Estimates from a network trained on simulations for possibly hypothetical materials (not calculations).

HfNbNiOs3 (P21) by ML-r2SCAN → wavelength of the reflectance dip 520 nm
KAg3Zn intermetallic (I4mm) by ML-r2SCAN → wavelength of the reflectance dip 675 nm
calcium germanide (Ca2Ge7) (R-3m) by ML-r2SCAN → wavelength of the reflectance dip 521 nm
Ca2Pd4Ge3As (P-4m2) by ML-r2SCAN → wavelength of the reflectance dip 406 nm